Neural-network predictions:

## monoclinic MgHg(SO<sub>4</sub>)<sub>2</sub> (C2/m)
ML-r2SCAN results
E<sub>coh</sub>: 4.2 eV per atom

## cubic Ba<sub>3</sub>Al<sub>4</sub>Sn<sub>11</sub>Ge (P-43m)
ML-r2SCAN results
Fermi-surface rms average of v<sub>F</sub>: 4.2 ×10⁵ m/s

## monoclinic CaCuF<sub>5</sub> (P2<sub>1</sub>/c)
ML-r²SCAN shifted to the HSE06 gap results
absorption coefficient at 589 nm from direct transitions: 0 per μm

## amorphous Fe<sub>64</sub>Ni<sub>14</sub>Hf<sub>12</sub>B<sub>10</sub>
ML-r2SCAN results
remark: a learned potential made the glass
mean bond length: 2.59 Å